Q: What does an ML model of a dielectric-dependent hybrid with spin–orbit coupling give for the junction between AgNb₀.₇₅Ta₀.₂₅O₃ and KNbO₃ (substrate: SrTiO₃(001)) (remark: this method failed a lab check)?
A: The Ev(AgTa₀.₂₅Nb₀.₇₅O₃) - Ev(KNbO₃) is 0.80 eV.

Task: estimate the ML model of a dielectric-dependent hybrid with spin–orbit coupling result for β-Al0.75In0.25GaO3/β-Al1.25In0.25Ga0.5O3 on β-Al0.25Ga1.75O3(001) (remark: this method failed a lab check).
Answer: Ev(β-Al₀.₇₅In₀.₂₅GaO₃) - Ev(β-Al₁.₂₅In₀.₂₅Ga₀.₅O₃) 0.19 eV

Task: estimate the ML model of a dielectric-dependent hybrid with spin–orbit coupling result for the junction between Sr₀.₅Ba₀.₅TiO₃ and NaSb₀.₂₅Nb₀.₇₅O₃ (substrate: KTa₀.₅Nb₀.₅O₃(001)) (remark: this method failed a lab check).
Answer: Ev(Ba₀.₅Sr₀.₅TiO₃) - Ev(NaNb₀.₇₅Sb₀.₂₅O₃) 0.40 eV

Task: estimate the ML model of a dielectric-dependent hybrid with spin–orbit coupling result for the junction between NaSb₀.₂₅Ta₀.₇₅O₃ and Pb₀.₅Sr₀.₅SnO₃ (substrate: NdGaO₃(001)) (remark: this method failed a lab check).
Answer: Ev(NaTa₀.₇₅Sb₀.₂₅O₃) - Ev(Sr₀.₅Pb₀.₅SnO₃) -1.29 eV

Q: What does an ML model of a dielectric-dependent hybrid with spin–orbit coupling give for the junction between β-In₀.₂₅Al₀.₇₅GaO₃ and β-In₀.₅Al₁.₅O₃ (substrate: β-Ga₂O₃(001)) (remark: this method failed a lab check)?
A: The Ev(β-Al₀.₇₅In₀.₂₅GaO₃) - Ev(β-Al₁.₅In₀.₅O₃) is 0.23 eV.

Q: What does an ML model of a dielectric-dependent hybrid with spin–orbit coupling give for the junction between β-In₀.₅Al₁.₅O₃ and β-Al₀.₂₅In₀.₂₅Ga₁.₅O₃ (substrate: β-Al₀.₇₅Ga₁.₂₅O₃(010)) (remark: this method failed a lab check)?
A: The Ev(β-Al₁.₅In₀.₅O₃) - Ev(β-Al₀.₂₅In₀.₂₅Ga₁.₅O₃) is -0.24 eV.

Task: estimate the ML model of a dielectric-dependent hybrid with spin–orbit coupling result for the junction between KNbO₃ and BaZrO₃ (substrate: SrTiO₃(001)) (remark: this method failed a lab check).
Answer: Ev(KNbO₃) - Ev(BaZrO₃) 0.16 eV

Task: estimate the ML model of a dielectric-dependent hybrid with spin–orbit coupling result for the junction between SrTi₀.₂₅Sn₀.₇₅O₃ and AgNbO₃ (substrate: BaSnO₃(001)) (remark: this method failed a lab check).
Answer: Ev(SrSn₀.₇₅Ti₀.₂₅O₃) - Ev(AgNbO₃) -1.01 eV

Q: What does an ML model of a dielectric-dependent hybrid with spin–orbit coupling give for β-Ga2O3/β-Al0.25Ga1.75O3 on β-AlIn0.5Ga0.5O3(−201) (remark: this method failed a lab check)?
A: The Ev(β-Ga₂O₃) - Ev(β-Al₀.₂₅Ga₁.₇₅O₃) is 0.01 eV.

Task: estimate the ML model of a dielectric-dependent hybrid with spin–orbit coupling result for the junction between β-Al₁.₂₅In₀.₅Ga₀.₂₅O₃ and β-Al₀.₂₅In₀.₂₅Ga₁.₅O₃ (substrate: β-In₀.₂₅Ga₁.₇₅O₃(2̄01)) (remark: this method failed a lab check).
Answer: Ev(β-Al₁.₂₅In₀.₅Ga₀.₂₅O₃) - Ev(β-Al₀.₂₅In₀.₂₅Ga₁.₅O₃) -0.08 eV

Task: estimate the ML model of a dielectric-dependent hybrid with spin–orbit coupling result for the junction between β-In₀.₅Al₀.₅GaO₃ and β-Ga₁.₇₅In₀.₂₅O₃ (substrate: β-Al₀.₇₅Ga₁.₂₅O₃(2̄01)) (remark: this method failed a lab check).
Answer: Ev(β-Al₀.₅In₀.₅GaO₃) - Ev(β-In₀.₂₅Ga₁.₇₅O₃) 0.29 eV

Q: What does an ML model of a dielectric-dependent hybrid with spin–orbit coupling give for the junction between β-Ga₁.₅In₀.₅O₃ and β-Al₀.₂₅In₀.₅Ga₁.₂₅O₃ (substrate: β-Al₀.₇₅In₀.₅Ga₀.₇₅O₃(001)) (remark: this method failed a lab check)?
A: The Ev(β-In₀.₅Ga₁.₅O₃) - Ev(β-Al₀.₂₅In₀.₅Ga₁.₂₅O₃) is -0.07 eV.

Task: estimate the ML model of a dielectric-dependent hybrid with spin–orbit coupling result for Na0.5Ag0.5NbO3/La0.5Bi0.5ScO3 on NdGaO3(001) (remark: this method failed a lab check).
Answer: Ev(Na₀.₅Ag₀.₅NbO₃) - Ev(La₀.₅Bi₀.₅ScO₃) -0.12 eV

Q: What does an ML model of a dielectric-dependent hybrid with spin–orbit coupling give for the junction between β-Al₀.₂₅In₀.₅Ga₁.₂₅O₃ and β-AlGa₀.₅In₀.₅O₃ (substrate: β-Al₀.₅In₀.₅GaO₃(001)) (remark: this method failed a lab check)?
A: The Ev(β-Al₀.₂₅In₀.₅Ga₁.₂₅O₃) - Ev(β-AlIn₀.₅Ga₀.₅O₃) is 0.19 eV.

Task: estimate the ML model of a dielectric-dependent hybrid with spin–orbit coupling result for the junction between Sr₀.₅Ba₀.₅ZrO₃ and Pb₀.₅Ba₀.₅SnO₃ (substrate: SrSnO₃(001)) (remark: this method failed a lab check).
Answer: Ev(Ba₀.₅Sr₀.₅ZrO₃) - Ev(Ba₀.₅Pb₀.₅SnO₃) -0.40 eV

Task: estimate the ML model of a dielectric-dependent hybrid with spin–orbit coupling result for the junction between LaScO₃ and LaY₀.₂₅Sc₀.₇₅O₃ (substrate: PbZr₀.₅Sn₀.₅O₃(001)) (remark: this method failed a lab check).
Answer: Ev(LaScO₃) - Ev(LaSc₀.₇₅Y₀.₂₅O₃) 0.00 eV